{"formula": "Cs4OBr2", "sg": "I4/mmm, #139", "xc": "ML-r²SCAN + spin-orbit coupling", "r2SCAN+SOC band gap [eV]": 1.09}
{"formula": "Si2Ag4HgPtS9", "sg": "Cc, #9", "xc": "ML-r²SCAN + spin-orbit coupling", "r2SCAN+SOC band gap [eV]": 0.84}
{"formula": "BaGa2As2", "sg": "P21/m", "xc": "ML-r²SCAN + spin-orbit coupling", "r2SCAN+SOC band gap [eV]": 0.49}
{"formula": "Sr3B3N5", "sg": "C2/c, #15", "xc": "ML-r²SCAN + spin-orbit coupling", "r2SCAN+SOC band gap [eV]": 2.95}
{"formula": "Tl2SiTe2S", "sg": "C2/m", "xc": "ML-r²SCAN + spin-orbit coupling", "r2SCAN+SOC band gap [eV]": 1.09}
{"formula": "KTl2NbS4", "sg": "P212121", "xc": "ML-r²SCAN + spin-orbit coupling", "r2SCAN+SOC band gap [eV]": 2.26}
{"formula": "Na2AuIO6", "sg": "P21/c, #14", "xc": "ML-r²SCAN + spin-orbit coupling", "r2SCAN+SOC band gap [eV]": 2.14}
{"formula": "CaVBO5", "sg": "C2/c, #15", "xc": "ML-r²SCAN + spin-orbit coupling", "r2SCAN+SOC band gap [eV]": 2.28}
{"formula": "C4H7AgN2O3", "sg": "C2221, #20", "xc": "ML-r²SCAN + spin-orbit coupling", "r2SCAN+SOC band gap [eV]": 3.83}
{"formula": "K3RbAg4O4 (potassium rubidium silver oxide)", "sg": "Cmc21, #36", "xc": "ML-r²SCAN + spin-orbit coupling", "r2SCAN+SOC band gap [eV]": 1.72}
{"formula": "TlCdPdF5 (thallium cadmium palladium fluoride)", "sg": "Imma, #74", "xc": "ML-r²SCAN + spin-orbit coupling", "r2SCAN+SOC band gap [eV]": 1.22}
{"formula": "Sb4S5", "sg": "I-42d, #122", "xc": "ML-r²SCAN + spin-orbit coupling", "r2SCAN+SOC band gap [eV]": 1.25}
{"formula": "Zn2CdHg3O6 (zinc cadmium mercury oxide)", "sg": "P4/nmm, #129", "xc": "ML-r²SCAN + spin-orbit coupling", "r2SCAN+SOC band gap [eV]": 0.79}
{"formula": "Sr4TeS3", "sg": "Cmmm, #65", "xc": "ML-r²SCAN + spin-orbit coupling", "r2SCAN+SOC band gap [eV]": 2.06}
{"formula": "RbAgCeCl6 (rubidium silver cerium chloride)", "sg": "P-31c, #163", "xc": "ML-r²SCAN + spin-orbit coupling", "r2SCAN+SOC band gap [eV]": 0.82}
{"formula": "TlLi2AcF8", "sg": "I-4m2", "xc": "ML-r²SCAN + spin-orbit coupling", "r2SCAN+SOC band gap [eV]": 3.85}
{"formula": "Cs2Pb2N2Se", "sg": "C2/m, #12", "xc": "ML-r²SCAN + spin-orbit coupling", "r2SCAN+SOC band gap [eV]": 0.41}
{"formula": "Ca2TeS", "sg": "R-3m, #166", "xc": "ML-r²SCAN + spin-orbit coupling", "r2SCAN+SOC band gap [eV]": 1.48}
{"formula": "Na2Ti(BO3)2", "sg": "C2/m", "xc": "ML-r²SCAN + spin-orbit coupling", "r2SCAN+SOC band gap [eV]": 2.85}
{"formula": "Na4Zn2SnGeS8", "sg": "P1", "xc": "ML-r²SCAN + spin-orbit coupling", "r2SCAN+SOC band gap [eV]": 2.66}
{"formula": "Ba3CaS4 (barium calcium sulfide)", "sg": "Cmmm, #65", "xc": "ML-r²SCAN + spin-orbit coupling", "r2SCAN+SOC band gap [eV]": 2.38}
{"formula": "LiIn2PS2", "sg": "I-4m2, #119", "xc": "ML-r²SCAN + spin-orbit coupling", "r2SCAN+SOC band gap [eV]": 1.65}
{"formula": "NaSrScBr6 (sodium strontium scandium bromide)", "sg": "P-31c, #163", "xc": "ML-r²SCAN + spin-orbit coupling", "r2SCAN+SOC band gap [eV]": 3.54}
{"formula": "Sn10H8AgN3O2", "sg": "P-43n, #218", "xc": "ML-r²SCAN + spin-orbit coupling", "r2SCAN+SOC band gap [eV]": 1.12}
{"formula": "O2H6SiI2", "sg": "P-1, #2", "xc": "ML-r²SCAN + spin-orbit coupling", "r2SCAN+SOC band gap [eV]": 3.07}
{"formula": "Li6Ca9I8Cl16", "sg": "P21, #4", "xc": "ML-r²SCAN + spin-orbit coupling", "r2SCAN+SOC band gap [eV]": 4.53}
{"formula": "CsAsSe2", "sg": "C2/c, #15", "xc": "ML-r²SCAN + spin-orbit coupling", "r2SCAN+SOC band gap [eV]": 1.72}
{"formula": "BTe2F3", "sg": "C2/c, #15", "xc": "ML-r²SCAN + spin-orbit coupling", "r2SCAN+SOC band gap [eV]": 0.97}
{"formula": "Ra3MgTa2O9 (radium magnesium tantalum oxide)", "sg": "P-3m1, #164", "xc": "ML-r²SCAN + spin-orbit coupling", "r2SCAN+SOC band gap [eV]": 3.82}
{"formula": "Rb2SbPaO6", "sg": "Fm-3m, #225", "xc": "ML-r²SCAN + spin-orbit coupling", "r2SCAN+SOC band gap [eV]": 3.15}
{"formula": "CsNaGeF6", "sg": "Pbcm", "xc": "ML-r²SCAN + spin-orbit coupling", "r2SCAN+SOC band gap [eV]": 7.08}
{"formula": "NaYAs2O7", "sg": "P1, #1", "xc": "ML-r²SCAN + spin-orbit coupling", "r2SCAN+SOC band gap [eV]": 4.53}